Machine-learning estimates.

ML-HSE06 predicts that monoclinic BaSiV2O8 (C2/m) has a high-frequency dielectric constant ε∞ of 3.35.
ML-r2SCAN gives Rb2CdSiTe4 (C2/c) an ε_elec from r2SCAN of 5.44.